Machine-learning estimates, not calculations

crystal; symmetry; system; method; remark; result
hafnium zirconate (HfZrO4); Pc; Ba–Ga defect pair (BaZr–GaHf), ordered alloy; surrogate HSE; shallow levels aren't counted; E(1+/0) - E_VBM 0.72 eV
gallium mononitride (GaN); -; Be–Co defect pair (Be_Ga–Co_i); ML-predicted HSE; shallow levels aren't counted; E(1+/0) - E_VBM 2.07 eV
aluminium arsenide (AlAs); -; F–vacancy defect pair (FAs–VAs); estimated HSE; shallow levels aren't counted; E(0/1-) - E_VBM 1.38 eV
magnesium monoxide (MgO); -; C–Ge defect pair (CMg–GeMg); ML-predicted HSE; shallow levels aren't counted; E(1-/2-) - E_VBM 5.41 eV
aluminium nitride (AlN); -; As–Nb defect pair (AsN–NbAl); ML-estimated HSE; shallow levels aren't counted; E(2+/1+) - E_VBM 2.96 eV
4H-carborundum; -; N–O defect pair (NSi–OC); ML-estimated HSE; shallow levels aren't counted; E(0/1-) - E_VBM 2.92 eV
tetragonal rutile tin(IV) oxide; -; Be–Fe defect pair (Be_Sn–Fe_i); ML-estimated HSE; shallow levels aren't counted; E(1+/0) - E_VBM 1.63 eV
beta-Ga2O3; C2/m; Be on Ga's site next to Sc on Ga's site; ML-estimated HSE; shallow levels aren't counted; E(0/1-) - E_VBM 1.17 eV